Surrogate-model predictions

Task: estimate the surrogate HSE06 result for a vacant As site and one F atom in place of a host As atom side by side in zinc-blende GaAs (remark: shallow levels aren't counted).
Answer: +1/0 level, VBM-referenced 0.88 eV